Learned estimates of DFT results for known or invented materials (not calculations):

ML-HSE06 run on KPbCr₂F₉ (Pnma) finished: predicted electronic band gap = 5.20 eV
ML-HSE06 run on B₁₈H₂₀P₆O₆ (P1̄) finished: predicted electronic band gap = 4.95 eV